Predictions of a model fitted to DFT for known or invented materials:

compound	space group	case	theory	remark	result
Ca5TeSe3S	P1	(3-10) surface	ML-r2SCAN meta-GGA	-	specific surface energy 0.4 J/m^2
La$_{4}$N$_{2}$Te$_{2}$S	C2/m	(31$\bar{2}$) surface	ML-r2SCAN+rVV10	-	specific surface energy 0.7 J/m^2
MnV$_{5}$Cl$_{12}$	P$\bar{3}$m1	-	ML-r2SCAN+U+rVV10 and HSE06	-	static ε$_{r}$ 4.9
ZrSc5N5	Cm	-	ML-r2SCAN meta-GGA	-	modulus of rigidity (G) 141 GPa
In0.125Al0.1875Ga0.6875P/In0.25Ga0.75As0.1875P0.8125 on GaAs(001)	-	-	ML-HSE06 + spin-orbit coupling	this method failed a lab check	conduction-band offset (In$_{0.25}$Ga$_{0.75}$As$_{0.1875}$P$_{0.8125}$ minus In$_{0.125}$Al$_{0.1875}$Ga$_{0.6875}$P) 0.1 eV
film of NiSi$_{2}$ (111) on CuGaS$_{2}$ (101)	-	-	ML-r2SCAN+rVV10	this method failed a lab check	ideal work of separation (W$_{sep}$) 1.1 J/m^2
1L-SnSe/NbN (100)	-	-	ML-r2SCAN+rVV10 with HSE06 band edges	this method failed a lab check	n-type SBH 0.3 eV
NaCdSb	P4/nmm	(001) surface	ML-r2SCAN meta-GGA	-	E$_{vac}$ − E$_{F}$ 2.8 eV